Estimated by a model fitted to DFT

{"formula": "CrB4(101) (Pnnm) deposited on La4Ti3O12(10-14) (R-3)", "xc": "estimated r²SCAN+rVV10", "remark": "this method failed a lab check: work of separation", "work of interfacial separation [J/m^2]": 1.31}
{"formula": "Y5Si3(0001) (P63/mcm) deposited on InAs(111)A (F-43m)", "xc": "estimated r²SCAN+rVV10", "remark": "this method failed a lab check: work of separation", "work of interfacial separation [J/m^2]": 2.18}
{"formula": "TaO2(110) (P42/mnm) deposited on PtSi(101) (Pnma)", "xc": "estimated r²SCAN+rVV10", "work of interfacial separation [J/m^2]": 1.53}
{"formula": "TaSi2(0001) (P6422) deposited on Al2O3(0001) (R-3c)", "xc": "estimated r²SCAN+rVV10", "remark": "this method failed a lab check: work of separation", "work of interfacial separation [J/m^2]": 1.71}
{"formula": "P6222 NbGe2(0001) on Fm-3m GeTe(110)", "xc": "estimated r²SCAN+rVV10", "remark": "this method failed a lab check: work of separation", "work of interfacial separation [J/m^2]": 1.56}
{"formula": "Fm-3m PrH2(110) on F-43m AlP(110)", "xc": "estimated r²SCAN+rVV10", "remark": "this method failed a lab check: work of separation", "work of interfacial separation [J/m^2]": 1.75}
{"formula": "Nb3Ge(100) (Pm-3n) deposited on FeNi3(110) (Pm-3m)", "xc": "estimated r²SCAN+rVV10", "work of interfacial separation [J/m^2]": 4.18}
{"formula": "Nb2GaC(0001) (P63/mmc) deposited on RbHoSe2(0001) (R-3m)", "xc": "estimated r²SCAN+rVV10", "remark": "this method failed a lab check: work of separation", "work of interfacial separation [J/m^2]": 0.41}
{"formula": "ZnS(10-10) (P63mc) deposited on Li3N(11-20) (P6/mmm)", "xc": "estimated r²SCAN+rVV10", "work of interfacial separation [J/m^2]": 1.54}
{"formula": "Sb2Te(0001) (P-3m1) deposited on HfSe3(001) (P21/m)", "xc": "estimated r²SCAN+rVV10", "remark": "this method failed a lab check: work of separation", "work of interfacial separation [J/m^2]": 0.32}
{"formula": "NbAu2(10-10) (P6/mmm) deposited on TaAs(001) (I41md)", "xc": "estimated r²SCAN+rVV10", "work of interfacial separation [J/m^2]": 4.88}
{"formula": "LaMg2(111) (Fd-3m) deposited on Ga4GeO8(20-1) (C2/m)", "xc": "estimated r²SCAN+rVV10", "remark": "this method failed a lab check: work of separation", "work of interfacial separation [J/m^2]": 1.33}
{"formula": "Sc(0001) on top of CeO2(111)", "xc": "estimated r²SCAN+rVV10", "remark": "this method failed a lab check: a work of adhesion's change between two substrates", "work of separation (WoS) [J/m^2]": 3.46}
{"formula": "F-43m LuNiSb(100) on Pm-3m KMgF3(100)", "xc": "estimated r²SCAN+rVV10", "work of interfacial separation [J/m^2]": 0.63}
{"formula": "NiTiO3(0001) (R-3) deposited on ScNiBi(110) (F-43m)", "xc": "estimated r²SCAN+rVV10", "work of interfacial separation [J/m^2]": 1.71}
{"formula": "CuMnAs(100) (P4/nmm) deposited on Ir(111) (Fm-3m)", "xc": "estimated r²SCAN+rVV10", "work of interfacial separation [J/m^2]": 3.89}
{"formula": "ScPd3(100) (Pm-3m) deposited on MgAl2C2(0001) (P-3m1)", "xc": "estimated r²SCAN+rVV10", "remark": "this method failed a lab check: work of separation", "work of interfacial separation [J/m^2]": 2.76}
{"formula": "P63/mmc BN(0001) on Fm-3m Mg2Ge(111)", "xc": "estimated r²SCAN+rVV10", "work of interfacial separation [J/m^2]": 0.35}
{"formula": "ZrSi2(010) (Cmcm) deposited on ScSb(100) (Fm-3m)", "xc": "estimated r²SCAN+rVV10", "work of interfacial separation [J/m^2]": 1.96}
{"formula": "DyH2(111) (Fm-3m) deposited on AgInSe2(101) (I-42d)", "xc": "estimated r²SCAN+rVV10", "remark": "this method failed a lab check: work of separation", "work of interfacial separation [J/m^2]": 1.36}
{"formula": "Pmc21 AlInN2(010) [wurtzite (10-10)] on Fm-3m Rb2S(111)", "xc": "estimated r²SCAN+rVV10", "work of interfacial separation [J/m^2]": 0.74}
{"formula": "P-6m2 LiPd(10-11) on P63/mmc Co(10-10)", "xc": "estimated r²SCAN+rVV10", "work of interfacial separation [J/m^2]": 2.77}
{"formula": "GaAs(111)B (F-43m) deposited on BeTe(111)B (F-43m)", "xc": "estimated r²SCAN+rVV10", "work of interfacial separation [J/m^2]": 0.97}
{"formula": "Sr2Nb5O9(001) (P4/mmm) deposited on CaMg2N2(0001) (P-3m1)", "xc": "estimated r²SCAN+rVV10", "remark": "this method failed a lab check: work of separation", "work of interfacial separation [J/m^2]": 1.65}
{"formula": "LaPt2(110) (Fd-3m) deposited on ThNi2(10-10) (P6/mmm)", "xc": "estimated r²SCAN+rVV10", "work of interfacial separation [J/m^2]": 3.58}
{"formula": "Pnma PtSi(011) on C2/m TaSb2(20-1)", "xc": "estimated r²SCAN+rVV10", "work of interfacial separation [J/m^2]": 1.56}
{"formula": "Fm-3m CaS(100) on P4/nmm BaZrN2(001)", "xc": "estimated r²SCAN+rVV10", "work of interfacial separation [J/m^2]": 1.12}
{"formula": "Ba(110) on top of C54-structured TiSi2(001)", "xc": "estimated r²SCAN+rVV10", "remark": "this method has passed no lab check, and failed one on pairs that react", "work of separation (WoS) [J/m^2]": 1.63}
{"formula": "RuAl(100) (Pm-3m) deposited on V2B3(111) (Cmcm)", "xc": "estimated r²SCAN+rVV10", "work of interfacial separation [J/m^2]": 5.42}
{"formula": "CuSe2(010) (Pnnm) deposited on CuAu3(111) (Pm-3m)", "xc": "estimated r²SCAN+rVV10", "work of interfacial separation [J/m^2]": 1.11}
{"formula": "IrSi(010) (Pnma) deposited on ThTe(111) (Pm-3m)", "xc": "estimated r²SCAN+rVV10", "work of interfacial separation [J/m^2]": 3.12}
{"formula": "I4/mmm K2HgO2(001) on P-4m2 HgCdTe2(100) [zincblende (110)]", "xc": "estimated r²SCAN+rVV10", "work of interfacial separation [J/m^2]": 0.25}